# Surrogate-model predictions for known or invented materials

ML-HSE06 run on Hf2RhIrSn2 [Pm] finished: estimated VBM–CBM gap = 1.2 eV
ML-HSE06 run on TiGaO2 [C2/m] finished: estimated VBM–CBM gap = 0.0 eV